# Learned estimates of DFT results for materials that may not exist (not calculations)

1. Ba3Zn3(TeO6)(VO4)2 (P321): ML-DFT-r2SCAN Froehlich coupling parameter of the electron polaron 5.1
2. BeMgSe₂ (No. 122): ML-DFT-r2SCAN Froehlich coupling parameter of the electron polaron 0.72
3. GeHNaO₄Zn (No. 19): ML-DFT-r2SCAN Froehlich coupling parameter of the electron polaron 2.13
4. CsLuS₂ (No. 194): ML-r²SCAN+rVV10 and r²SCAN Froehlich coupling parameter of the electron polaron 1.76
5. Mn₃O₄S₈Sb₆ (No. 12): ML-r²SCAN+rVV10 and r²SCAN Froehlich coupling parameter of the electron polaron 1.67
6. GeKNdO₄Se₃ (No. 5): ML-r²SCAN+rVV10 and r²SCAN Froehlich coupling parameter of the electron polaron 2.60
7. Nb₂O₁₁Sb₄ (No. 2): ML-DFT-r2SCAN Froehlich coupling parameter of the electron polaron 4.5
8. LuGaSb3Ir3O12 (P-1): ML-DFT-r2SCAN Froehlich coupling parameter of the electron polaron 1.88
9. As₂GaY (No. 33): ML-DFT-r2SCAN Froehlich coupling parameter of the electron polaron 0.52
10. BiCuS₈Sc₄ (No. 160): ML-DFT-r2SCAN Froehlich coupling parameter of the electron polaron 1.02
11. Ca₂O₈Zr₃ (No. 12): ML-DFT-r2SCAN Froehlich coupling parameter of the electron polaron 3.15
12. Ba₄O₂₂Si₄Ti₅ (No. 12): ML-DFT-r2SCAN Froehlich coupling parameter of the electron polaron 3.9
13. F₄OW (No. 79): ML-r²SCAN+rVV10 and r²SCAN Froehlich coupling parameter of the electron polaron 6.8
14. AlCOY (No. 166): ML-DFT-r2SCAN Froehlich coupling parameter of the electron polaron 1.04
15. ordered MgTlI₀.₇₅Br₂.₂₅ (No. 62): ML-r²SCAN+rVV10 and r²SCAN Froehlich coupling parameter of the electron polaron 4.0
16. O₉Sb₂SrZn₃ (No. 2): ML-DFT-r2SCAN Froehlich coupling parameter of the electron polaron 1.81
17. KNaLiAl6Si4As7 (P63/m): ML-DFT-r2SCAN Froehlich coupling parameter of the electron polaron 0.59
18. Ag₂CaF₄ (No. 65): ML-DFT-r2SCAN Froehlich coupling parameter of the electron polaron 3.51
19. Ba2CoNbO6 (Fm-3m): ML-r²SCAN+U Froehlich coupling parameter of the electron polaron 1.91
20. O₅Sc₂Ti (No. 62): ML-DFT-r2SCAN Froehlich coupling parameter of the electron polaron 4.8
21. Ca2NCl (R-3m): ML-DFT-r2SCAN Froehlich coupling parameter of the electron polaron 1.99
22. Ca₅FP₃S₁₂ (No. 176): ML-DFT-r2SCAN Froehlich coupling parameter of the electron polaron 3.43
23. CsDyMgSe₃ (No. 1): ML-r²SCAN+rVV10 and r²SCAN Froehlich coupling parameter of the electron polaron 2.83
24. C2H6N4O4PFr (Fdd2): ML-r²SCAN+rVV10 and r²SCAN Froehlich coupling parameter of the electron polaron 10.5